| Formula | Space group | Method | Estimated energy gap [eV] |
|---|---|---|---|
| PtSi<sub>10</sub>N<sub>2</sub>H<sub>10</sub>Cl<sub>4</sub> | C2/m, #12 | ML-HSE06 | 2.87 |
| SrLi<sub>32</sub>Ca<sub>7</sub>Si<sub>16</sub>S<sub>16</sub> | Cmc2<sub>1</sub>, #36 | ML-HSE06 | 1.23 |
| Al<sub>4</sub>SeS<sub>5</sub> | P2, #3 | ML-HSE06 | 3.47 |
| Ba2SiO4 | P4/mmm | ML-HSE06 | 4.90 |
| cesium lanthanum molybdenum oxide CsLaMo<sub>2</sub>O<sub>8</sub> | Pccm, #49 | ML-HSE06 | 5.22 |
| neptunium barium oxide Np<sub>5</sub>Ba<sub>3</sub>O<sub>12</sub> | R-3, #148 | ML-HSE06 | 0.27 |
| CaPbCdHfO<sub>6</sub> | R3, #146 | ML-HSE06 | 3.25 |
| RbZnP<sub>3</sub>O<sub>9</sub> | R3, #146 | ML-HSE06 | 7.04 |
| SbW<sub>6</sub>Se<sub>8</sub> | R-3, #148 | ML-HSE06 | 0.00 |
| Ba3Ca9Pu8Zr4P24 | P1 | ML-HSE06 | 0.42 |
| magnesium aluminum tin nitride MgAlSnN<sub>3</sub> | Pmn2<sub>1</sub>, #31 | ML-HSE06 | 2.92 |
| HgBr2 | Ibam | ML-HSE06+D3 | 3.03 |
| cadmium nickel molybdenum oxide Cd<sub>6</sub>Ni<sub>9</sub>Mo<sub>10</sub>O<sub>45</sub> | P2<sub>1</sub>/m, #11 | ML-HSEsol | 4.07 |
| SrMgZn<sub>2</sub>Sn<sub>2</sub> intermetallic | P-3m1, #164 | ML-HSE06 | 0.00 |
| manganese nickel uranium selenide Mn<sub>2</sub>NiUSe<sub>6</sub> | P-1, #2 | ML-HSE06 | 0.13 |
| Rb<sub>9</sub>Ca<sub>3</sub>Mn<sub>3</sub>CrN<sub>12</sub> | C2/m, #12 | ML-HSE06 | 1.59 |